compound & symmetry & method & result \\
\hline
Sc$_6$PdAl$_3$ & P2$_1$/m, #11 & ML-DFT (r2SCAN) & net moment 0.00 μB/atom \\
TiAlAs2 & Pnnm & ML-r2SCAN+rVV10 & reflectance (550 nm) 43 % \\